# ML estimates for real and hypothetical materials (not simulated directly)

When an InGaAs (In content 18.75%)/GaAsP (P content 50%) heterostructure, pseudomorphic on GaAs(110) is calculated with ML-HSE06+SOC (remark: this method failed a lab check), the conduction-band edge of GaAs0.5P0.5 above that of In0.1875Ga0.8125As is 0.33 eV.

We ran ML-r2SCAN meta-GGA on a HgNb2O6(010) slab in Pbcn and found that its E_vac − E_VBM is 7.99 eV.

When an AlAsSb (Sb content 6.25%)/In0.5Al0.0625Ga0.4375As0.1875P0.8125 heterostructure, pseudomorphic on GaAs(001) is calculated with ML-HSE06+SOC (remark: this method failed a lab check), the conduction-band edge of In0.5Al0.0625Ga0.4375As0.1875P0.8125 above that of AlAs0.9375Sb0.0625 is 0.01 eV.

When a BiCdInBr6(10-10) slab in P-31c is calculated with ML-r²SCAN+rVV10, the surface energy is 0.20 J m⁻².